# Surrogate-model predictions for materials that may not exist (not simulated directly)

| compound | functional | remark | valence band offset ΔEv (positive if lower in the second layer) [eV] |
|---|---|---|---|
| junction between NaNbO3 and LaScO3 (substrate: PrScO3(001)) | an ML model of a dielectric-dependent hybrid + spin-orbit coupling | this method failed a lab check | 0.22 |
| SrHf0.5Ti0.5O3/NaNb0.75Sb0.25O3 on LaAlO3(001) | an ML model of a dielectric-dependent hybrid + spin-orbit coupling | this method failed a lab check | 0.25 |
| junction between AgNbO3 and PbZr0.5Hf0.5O3 (substrate: K0.5Ag0.5NbO3(001)) | an ML model of a dielectric-dependent hybrid + spin-orbit coupling | this method failed a lab check | -0.04 |
| junction between LaAl0.5Sc0.5O3 and NaNbO3 (substrate: SrSnO3(001)) | an ML model of a dielectric-dependent hybrid + spin-orbit coupling | this method failed a lab check | -0.25 |